{"compound": "triclinic C2H9N4NaO3S", "space_group": "#2", "method": "ML-DFT-HSE06", "electronic permittivity": 2.54}
{"compound": "monoclinic AgInCa2S4", "space_group": "#10", "method": "ML-DFT-HSE06", "electronic permittivity": 6.02}
{"compound": "orthorhombic Mn2SiO4 (manganese orthosilicate)", "space_group": "#62", "method": "ML-DFT-r2SCAN", "electronic permittivity": 3.42}
{"compound": "tetragonal AlSr2SbO5", "space_group": "#139", "method": "ML-PBE0", "electronic permittivity": 3.90}
{"compound": "rhombohedral Ti7Sr2O16", "space_group": "#148", "method": "ML-DFT-HSE06", "electronic permittivity": 5.61}
{"compound": "rhombohedral Ba4Mg2B3Ti9O15N9", "space_group": "#146", "method": "ML-DFT-HSE06", "electronic permittivity": 5.05}
{"compound": "monoclinic InMo2O16P4", "space_group": "#14", "method": "ML-r2SCAN+U and HSE06", "electronic permittivity": 3.13}
{"compound": "Mg2Ga2Se3S2", "space_group": "P-3m1", "method": "ML-r2SCAN and r2SCAN+rVV10", "electronic permittivity": 5.83}
{"compound": "monoclinic Nb4CdLi2O8", "space_group": "#10", "method": "ML-DFT-r2SCAN", "electronic permittivity by r2SCAN": 8.6}
{"compound": "triclinic Zn4CdBa3Si6As12S2", "space_group": "#1", "method": "ML-r2SCANh", "electronic permittivity": 9.1}
{"compound": "monoclinic Zn3ZrRb3P3O14", "space_group": "#5", "method": "ML-DFT-HSE06", "electronic permittivity": 2.60}
{"compound": "Sr2Gd10ZrMnS24", "space_group": "Pa-3", "method": "ML-DFT-r2SCAN", "electronic permittivity by r2SCAN": 7.01}
{"compound": "NaF", "space_group": "F-43m", "method": "ML-DFT-r2SCAN", "electronic permittivity by r2SCAN": 1.86}
{"compound": "triclinic Al3ScMg2Si2O12", "space_group": "#2", "method": "ML-r2SCAN and PBEsol+U", "electronic permittivity": 3.16}
{"compound": "monoclinic BiMo2O10", "space_group": "#11", "method": "ML-DFT-HSE06", "electronic permittivity": 3.93}
{"compound": "tetragonal Na5AsO4Se", "space_group": "#129", "method": "ML-DFT-r2SCAN", "electronic permittivity": 2.87}
{"compound": "trigonal AlCaNaF6", "space_group": "#150", "method": "ML-DFT-r2SCAN", "electronic permittivity": 1.92}
{"compound": "hexagonal GaScO3", "space_group": "#194", "method": "ML-DFT-r2SCAN", "electronic permittivity by r2SCAN": 4.16}
{"compound": "monoclinic RuNdSr2O6", "space_group": "#12", "method": "ML-DFT-HSE06", "electronic permittivity": 4.84}
{"compound": "orthorhombic ClVF4·H2O", "space_group": "#62", "method": "ML-r2SCAN+U and HSE06", "electronic permittivity": 2.48}
{"compound": "triclinic Ta3La11O24", "space_group": "#1", "method": "ML-DFT-r2SCAN", "electronic permittivity": 4.25}
{"compound": "monoclinic PuTl2S3", "space_group": "#11", "method": "ML-DFT-r2SCAN", "electronic permittivity by r2SCAN": 9.2}
{"compound": "RbGaSe3", "space_group": "P21/c", "method": "ML-DFT-HSE06", "electronic permittivity": 4.59}
{"compound": "AgHg3SbO6", "space_group": "R-3c", "method": "ML-DFT-r2SCAN", "electronic permittivity": 4.90}